Surrogate-model predictions

Crystal	Theory	Remark	W_sep [J/m²]
TaNi2(112)/TbVO4(110)	ML-r2SCAN+rVV10	this method failed a lab check: work of separation	2.05
TiSe2(0001)/GeSb2Te4(0001)	ML-r2SCAN+rVV10	this method failed a lab check: work of separation	0.29
ScS(100)/Rb2O(100)	ML-r2SCAN+rVV10	this method failed a lab check: work of separation	0.24
film of Y(0001) on ruthenium diboride-type OsB2(110)	ML-r2SCAN+rVV10	this method has passed no lab check, and failed one on pairs that react	4.14
Pt(100)/Ag(110)	ML-r2SCAN+rVV10	-	3.29
c-BN(110)/MgTe2(110)	ML-r2SCAN+rVV10	-	0.35
V3Si(110)/ScS(100)	ML-r2SCAN+rVV10	-	2.2
Hf5Ge3(10-10)/FePt(001)	ML-r2SCAN+rVV10	-	4.8